Estimates for ideal, clean interfaces

Within surrogate r2SCAN+rVV10, titanium aluminide (101) bonded to N-terminated ditantalum nitride (11−21) (remark: this method has passed no lab check, and failed one on pairs that react) is found to have an interfacial work of separation of 3.38 J m⁻². Within surrogate r2SCAN+rVV10, tetragonal platinum(II) sulfide (100)/orthorhombic calcium sulfate (100) is found to have an interfacial work of separation of 0.38 J m⁻².